Machine-learning estimates, not calculations

estimated HSE06 hybrid DFT gives the complex formed by Te incorporated on the O sublattice and Cl at an interstitial site in wurtzite zinc oxide an association energy (energy cost of separating the pair) for neutral defects of 0.19 eV.

estimated HSE06 hybrid DFT predicts that the complex formed by B incorporated on the Zn sublattice and Zr incorporated on the Zn sublattice in zinc-blende ZnS has an association energy (energy cost of separating the pair) for neutral defects of 0.33 eV.

estimated HSE06 hybrid DFT gives the complex formed by N incorporated on the Se sublattice and P incorporated on the Se sublattice in 2H-tungsten diselenide (space group No. 194) an association energy (energy cost of separating the pair) for Fermi level in the middle of the gap of -0.21 eV.

ML-predicted HSE06 hybrid DFT gives S on O's site next to interstitial Cl in rutile GeO2 (space group P42/mnm) (remark: shallow levels aren't counted) a trap level Et − Ev (+5/+3) of 0.23 eV.

ML-estimated HSE06 hybrid DFT gives the complex formed by Lu incorporated on the Hf sublattice and Cu at an interstitial site in polar orthorhombic hafnia (space group No. 29) (remark: shallow levels aren't counted) a trap depth Ec − Et (+1/0) of 3.59 eV.

ML-predicted HSE06 hybrid DFT gives In on Ga's site next to Ti on Ga's site in zinc-blende GaP (space group F-43m) an association energy (energy cost of separating the pair) for Fermi level at the conduction band minimum of 0.03 eV.

ML-estimated HSE06 hybrid DFT gives the complex formed by substitutional Au and substitutional Si in diamond-cubic germanium (space group No. 227) an association energy (energy cost of separating the pair) for Au_Ge^{×} + Si_Ge^{×} → (Au_Ge-Si_Ge)^{×} of -0.03 eV.

estimated HSE06 hybrid DFT predicts that As on Si's site next to interstitial Cu in α-quartz SiO2 (space group P3221) has an association energy (energy cost of separating the pair) for As_Si^{×} + Cu_i^{•} → (As_Si-Cu_i)^{•} of 0.97 eV.

surrogate HSE06 hybrid DFT gives the complex formed by Ba incorporated on the Zr sublattice and Sc incorporated on the Zr sublattice in baddeleyite (zirconium dioxide) (remark: shallow levels aren't counted) a trap level Et − Ev (-1/-3) of 2.02 eV.

surrogate HSE06 hybrid DFT predicts that the complex formed by P incorporated on the N sublattice and Sc incorporated on the B sublattice in h-boron nitride (space group No. 194) (remark: shallow levels aren't counted) has a trap depth Ec − Et (+2/+1) of 4.45 eV.

ML-predicted HSE06 hybrid DFT gives the complex formed by Cl incorporated on the Te sublattice and N at an interstitial site in zinc-blende cadmium telluride (space group No. 216) an association energy (energy cost of separating the pair) for Cl_Te^{•} + N_i^{•} → (Cl_Te-N_i)^{••} of 0.19 eV.

ML-HSE06 hybrid DFT gives C on Mg's site next to Ni on Mg's site in MgO (space group Fm-3m) (remark: shallow levels aren't counted) a trap level Et − Ev (+3/+2) of 0.7 eV.